Surrogate-model predictions

ML-estimated HSE06 gives Y on Hf's site next to interstitial Cr in monoclinic HfO2 in P21/c (remark: shallow levels aren't counted) a charge-state transition level (−1/−2) under the CBM of 0.6 eV.
ML-estimated HSE06 predicts that a pair made of the Ga self-interstitial and antisite N on the Ga sublattice in GaN has a pairing energy for N_{Ga}[0] + Ga_{i}[+2] ⇌ (N_{Ga}–Ga_{i})[+2] (positive if bound) of 4.47 eV.
ML-predicted HSE06 gives Sn_{i} diffusion in corundum Al2O3 (charge state +2) a migration barrier of 2.48 eV.
ML-predicted HSE06 gives a pair made of a Si-for-O substitution and a Ca-for-Zr substitution in m-O2Zr a pairing energy for Ca_{Zr}[−2] + Si_{O}[+6] ⇌ (Ca_{Zr}–Si_{O})[+4] (positive if bound) of 3.13 eV.
ML-HSE06 predicts that a pair made of a Ni-for-Zn substitution and an As-for-O substitution in OZn (remark: shallow levels aren't counted) has a charge-state transition level (+1/0) referenced to the VBM of 1.11 eV.
surrogate HSE06 gives vacancy-assisted diffusion of substitutional Sc on Si sites in 3C-CSi (charge state +3) a migration barrier of 5.57 eV.
ML-estimated HSE06 gives I on O's site next to Y on La's site in hexagonal La2O3 in P-3m1 (remark: shallow levels aren't counted) a charge-state transition level (+3/+1) referenced to the VBM of 0.93 eV.
estimated HSE06 predicts that a pair made of a Ta-for-Ga substitution and a N-for-O substitution in β-Ga2O3 in C2/m, No. 12 has a pairing energy for neutral pair from neutral constituents (positive if bound) of 1.99 eV.
ML-HSE06 gives a pair made of a substitutional W dopant and a substitutional Pd dopant in Si a pairing energy for Pd_{Si}[0] + W_{Si}[+1] ⇌ (Pd_{Si}–W_{Si})[+1] (positive if bound) of 1.29 eV.
ML-predicted HSE06 predicts that a pair made of a Ni-for-In substitution and a B-for-In substitution in InP (remark: shallow levels aren't counted) has a charge-state transition level (0/−1) referenced to the VBM of 0.36 eV.
surrogate r2SCAN predicts that He_{i} diffusion in TeZn (charge state +2) has a migration barrier of 0.68 eV.
surrogate HSE06 gives Ca on B's site next to Zr on B's site in h-BN in P63/mmc a pairing energy for Ca_{B}[−1] + Zr_{B}[+1] ⇌ (Ca_{B}–Zr_{B})[0] (positive if bound) of 1.64 eV.
ML-predicted HSE06 predicts that a pair made of a Zr-for-Al substitution and an O-for-N substitution in AlN (remark: shallow levels aren't counted) has a charge-state transition level (0/−1) under the CBM of 0.77 eV.
estimated HSE06 gives a pair made of a F-for-Se substitution and a Ca-for-Zn substitution in SeZn (remark: shallow levels aren't counted) a charge-state transition level (+1/−1) referenced to the VBM of 2.22 eV.
estimated HSE06 gives a pair made of an interstitial Cl atom and a Te-for-S substitution in 2H-MoS2 a pairing energy for Te_{S}[0] + Cl_{i}[0] ⇌ (Te_{S}–Cl_{i})[0] (positive if bound) of 0.04 eV.
surrogate HSE06 gives interstitial F next to interstitial vanadium (V, which isn't a vacancy) in bixbyite In2O3 in Ia-3 (remark: shallow levels aren't counted) a charge-state transition level (+2/+1) referenced to the VBM of 2.33 eV.
ML-estimated HSE06 predicts that Fe_{i} diffusion in rutile O2Sn (charge state +2) has a migration barrier of 0.37 eV.
surrogate HSE06 gives a pair made of a Nb-for-Zn substitution and an As-for-In substitution in GaInO4Zn in P2/m, No. 10 (an ordered alloy) a pairing energy for neutral pair from neutral constituents (positive if bound) of 0.24 eV.
ML-predicted r2SCAN gives Ni_{i} diffusion in anatase O2Ti (charge state +4) a migration barrier of 1.1 eV.
surrogate r2SCAN gives vacancy-assisted diffusion of substitutional As on Mo sites in Mo a migration barrier of 1.54 eV.
estimated HSE06 predicts that a pair made of a P-for-F substitution and a Cl-for-F substitution in fluorite CaF2 has a pairing energy for Cl_{F}[0] + P_{F}[−2] ⇌ (Cl_{F}–P_{F})[−2] (positive if bound) of 0.74 eV.
ML-predicted HSE06 predicts that C on O's site next to interstitial Cr in rutile GeO2 in P42/mnm (remark: shallow levels aren't counted) has a charge-state transition level (+7/+6) referenced to the VBM of 0.49 eV.
ML-estimated HSE06 predicts that Fe on Si's site next to Hf on Si's site in α-quartz SiO2 in P3221 (remark: shallow levels aren't counted) has a charge-state transition level (+1/0) referenced to the VBM of 0.96 eV.
ML-HSE06 predicts that a pair made of an interstitial K atom and a Cd-for-Hf substitution in HfO4Si in I4_1/amd, No. 141 (remark: shallow levels aren't counted) has a charge-state transition level (0/−1) under the CBM of 6.41 eV.
ML-estimated HSE06 predicts that Y on Mg's site next to Zr on Mg's site in MgO in Fm-3m has a pairing energy for Y_{Mg}[+1] + Zr_{Mg}[+2] ⇌ (Y_{Mg}–Zr_{Mg})[+3] (positive if bound) of -0.85 eV.
surrogate HSE06 gives a pair made of a vacancy on the Be sublattice and a Li-for-Be substitution in alpha-BeO (remark: shallow levels aren't counted) a charge-state transition level (−1/−2) referenced to the VBM of 2.61 eV.
surrogate HSE06 predicts that a pair made of antisite Ga on the As sublattice and a Ba-for-Ga substitution in AsGa (remark: shallow levels aren't counted) has a charge-state transition level (−1/−2) referenced to the VBM of 1.13 eV.
surrogate HSE06 predicts that a pair made of an interstitial N atom and a vacancy on the B sublattice in cubic AsB has a pairing energy for neutral pair from neutral constituents (positive if bound) of 2.37 eV.
surrogate HSE06 predicts that interstitial Co next to interstitial F in ceria (CeO2) in Fm-3m has a pairing energy for Co_{i}[+3] + F_{i}[0] ⇌ (Co_{i}–F_{i})[+3] (positive if bound) of 0.59 eV.